{"compound": "InAs0.8125Sb0.1875/AlAs on GaSb(001)", "method": "ML-HSE06 with spin–orbit coupling", "remark": "this method failed a lab check", "hole barrier from the first layer into the second [eV]": 0.4}
{"compound": "GaAs/In0.3125Al0.6875As on GaP(001)", "method": "ML-HSE06 with spin–orbit coupling", "remark": "this method failed a lab check", "hole barrier from the first layer into the second [eV]": 0.3}
{"compound": "Al0.0625Ga0.9375Sb/In0.75Ga0.25As on AlSb(001)", "method": "ML-HSE06 with spin–orbit coupling", "remark": "this method failed a lab check", "hole barrier from the first layer into the second [eV]": 0.4}
{"compound": "GaAs0.375P0.625/MgS on ZnTe(110)", "method": "ML-HSE06 with spin–orbit coupling", "remark": "this method failed a lab check", "hole barrier from the first layer into the second [eV]": 2.2}
{"compound": "interface of ZnTe with InGaAs (In fraction 0.9375) grown on AlSb(110)", "method": "ML-HSE06 with spin–orbit coupling", "remark": "this method failed a lab check", "hole barrier from the first layer into the second [eV]": -0.2}
{"compound": "interface of InAlP (In fraction 0.3125) with AlGaAs (Al fraction 0.875) grown on GaP(001)", "method": "ML-HSE06 with spin–orbit coupling", "remark": "this method failed a lab check", "hole barrier from the first layer into the second [eV]": -0.4}
{"compound": "interface of Hg0.0625Cd0.0625Mg0.875S with SiGe (Ge fraction 0.90625) grown on GaAs(001)", "method": "ML-HSE06 with spin–orbit coupling", "remark": "this method failed a lab check", "hole barrier from the first layer into the second [eV]": -2.4}
{"compound": "In0.0625Al0.3125Ga0.625N/Al0.3125Ga0.6875N on In0.25Ga0.75N(0001)", "method": "ML-HSE06 with spin–orbit coupling", "remark": "this method failed a lab check", "hole barrier from the first layer into the second [eV]": 0.0}
{"compound": "interface of GaSb with Al0.25Ga0.75As0.5Sb0.5 grown on AlSb(001)", "method": "ML-HSE06 with spin–orbit coupling", "remark": "this method failed a lab check", "hole barrier from the first layer into the second [eV]": 0.2}
{"compound": "interface of InAlSb (In fraction 0.3125) with AlGaSb (Al fraction 0.5) grown on GaSb(001)", "method": "ML-HSE06 with spin–orbit coupling", "remark": "this method failed a lab check", "hole barrier from the first layer into the second [eV]": 0.0}
{"compound": "interface of GaAsSb (Sb fraction 0.875) with In0.8125Ga0.1875As0.875Sb0.125 grown on In0.875Al0.125As(001)", "method": "ML-HSE06 with spin–orbit coupling", "remark": "this method failed a lab check", "hole barrier from the first layer into the second [eV]": 0.4}
{"compound": "interface of InAlAs (In fraction 0.5) with InGaAs (In fraction 0.5) grown on InP(110)", "method": "ML-HSE06 with spin–orbit coupling", "remark": "this method failed a lab check", "hole barrier from the first layer into the second [eV]": -0.3}
{"compound": "interface of In0.125Al0.375Ga0.5As0.1875Sb0.8125 with GaAsSb (Sb fraction 0.125) grown on InP(001)", "method": "ML-HSE06 with spin–orbit coupling", "remark": "this method failed a lab check", "hole barrier from the first layer into the second [eV]": 0.3}
{"compound": "interface of InAs with GaPSb (Sb fraction 0.9375) grown on In0.6875Ga0.3125As(001)", "method": "ML-HSE06 with spin–orbit coupling", "remark": "this method failed a lab check", "hole barrier from the first layer into the second [eV]": -0.6}
{"compound": "interface of AlAsSb (Sb fraction 0.125) with AlAsSb (Sb fraction 0.1875) grown on AlSb(110)", "method": "ML-HSE06 with spin–orbit coupling", "remark": "this method failed a lab check", "hole barrier from the first layer into the second [eV]": 0.0}
{"compound": "In0.375Al0.625As0.375Sb0.625/In0.875Ga0.125As on ZnTe(001)", "method": "ML-HSE06 with spin–orbit coupling", "remark": "this method failed a lab check", "hole barrier from the first layer into the second [eV]": 0.2}